## GaPdScY (space group Amm2)
ML-DFT-r2SCAN results
formation enthalpy: -0.8 eV atom⁻¹

## ClLa2MgO5Y (space group Pcca), oxygen vacancy defect (Vac_O)
ML-DFT-HSE06 results
remark: further charges may be stable
(+1/0) thermodynamic transition level above the valence band edge: 4.1 eV

## amorphous (Al2O3)0.429(SiO2)0.443(TiO2)0.129
ML-r²SCAN with HSE06's shift results
remark: a learned potential made the glass; this method failed a lab check
predicted Tauc gap: 4.4 eV

## Pt (111)–Sr2TiO4 (001) (K2NiF4 type) interface
ML-r²SCAN+rVV10 with HSE06 band edges results
barrier height ΦBn: 1.4 eV

## VFeSb (110)/SiO2 (110) [I-42d] heterostructure
ML-r²SCAN+rVV10 with HSE06 band edges results
band offset VBM(film) − VBM(substrate): 4.1 eV

## amorphous (SiO2)0.726(Y2O3)0.274
ML-DFT-r2SCAN results
remark: a learned potential made the glass
static dielectric constant: 10

## amorphous La0.8Y0.2O1.29N0.14 on a Si substrate
ML-r²SCAN with hybrid band edges results
remark: a learned potential made the glass; this method failed a lab check
conduction band discontinuity (barrier for electrons): 1.3 eV

## CsMnGaF6 (space group Imma)
ML-r²SCAN+U results
remark: without LO-TO splitting
maximum zone-center phonon frequency (no LO-TO splitting): 584 cm-1

## AsO12Ti6(0001) surface (space group R-3)
ML-DFT-r2SCAN results
workfunction: 4.8 eV

## Pd(111) on Mo-ended Mo3Si(001) (A15 structure)
ML-r²SCAN+rVV10 results
remark: this method failed a lab check
work of interfacial separation per unit area: 4.4 J/m²

## Al2InRh3Se9 (space group P-1), neutral rhodium vacancy defect (Vac_Rh), Rh-rich
ML-DFT-r2SCAN results
formation enthalpy: 2.9 eV

## interface between ScPt3 and GaAs (110)
ML-r²SCAN with HSE06 band edges results
remark: this method failed a lab check
barrier height ΦBn: 0.6 eV

## gammaII-Li2MnO4Si
ML-r²SCAN+U results
remark: without LO-TO splitting
maximum zone-center phonon frequency (no LO-TO splitting): 972 cm-1

## amorphous Si0.65La0.26Y0.09O1.666N0.106
an ML model of a learned potential results
mass per unit volume: 3.8 g cm⁻³

## Ti (0001)/zinc-blende ScP (110) Schottky contact
ML-r²SCAN+rVV10 with HSE06 band edges results
remark: this method failed a lab check
barrier height ΦBn: 0.5 eV

## amorphous (Y2O3)0.32(Al2O3)0.242(SiO2)0.438
ML-r²SCAN+rVV10 results
remark: a learned potential made the glass
modulus of elasticity: 106 GPa

## MoNiW2 (space group Cm)
ML-DFT-r2SCAN results
predicted bandgap: 0.0 eV

## CsK3Nb2S7 (space group P21/c)
ML-DFT-r2SCAN results
formation enthalpy: -1.4 eV atom⁻¹

## Ge2ON2 (110)/tetragonal BaTiO3 (100) heterostructure, coincidence cell 2
ML-r²SCAN+rVV10 with HSE06 band edges results
band offset VBM(film) − VBM(substrate): 0.2 eV

## Au6O16Sr4W (space group I-43m), neutral oxygen vacancy defect (Vac_O), O-rich
ML-DFT-r2SCAN results
formation enthalpy: 1.9 eV

## Ge12H14N2O3S3 (space group P-1)
ML-r²SCAN+rVV10 results
mh: 2.9 mₑ

## Zr (space group P6_3/mmc), V at infinite dilution
ML-DFT-r2SCAN results
solution energy referenced to the solute's elemental chemical potential: 0.6 eV

## AgRuO3 (space group R-3c)
ML-DFT-r2SCAN results
high-frequency relative permittivity: 18

## amorphous Ti79Si21 oxide
ML-r²SCAN with HSE06's shift results
remark: a learned potential made the glass; this method failed a lab check
predicted Tauc gap: 4.2 eV

## interface between Zr5Si3 and 3C-SiC (100)
ML-r²SCAN with HSE06 band edges results
remark: this method failed a lab check
barrier height ΦBn: 0.4 eV

## tetragonal YSi2 (101)/InGaN2 (100) [wurtzite (11-20)] Schottky contact
ML-r²SCAN+rVV10 with HSE06 band edges results
remark: this method failed a lab check
barrier height ΦBn: -0.1 eV

## amorphous B0.7Si0.3O1.65 on a GaN substrate
ML-r²SCAN with hybrid band edges results
remark: a learned potential made the glass; this method failed a lab check
conduction band discontinuity (barrier for electrons): 4.6 eV

## Pa-3 PdAs2(100) on F-43m CdS(100)
ML-r²SCAN+rVV10 with HSE06 band edges results
remark: this method failed a lab check
barrier height ΦBn: 0.6 eV

## TiGa4NiBO10 (space group P-1)
ML-r²SCAN+U results
mh: 18 mₑ

## amorphous As48Te13Se39 (at.%)
an ML model of a learned potential results
mass per unit volume: 4.5 g cm⁻³

## Cs2O11P2SSr2 (space group P1), oxygen-site fluorine (F_O)
ML-r²SCAN with HSE06 band edges results
remark: further charges may be stable
(0/-1) thermodynamic transition level above the valence band edge: 3.4 eV

## Al0.75Ga0.25As0.5625Sb0.4375–Zn0.4375Cd0.0625Mg0.5S0.25Se0.5Te0.25 heterointerface, pseudomorphic on GaAs(110)
ML-HSE06 + SOC results
remark: this method failed a lab check
band offset VBM(first layer) − VBM(second layer): 1.2 eV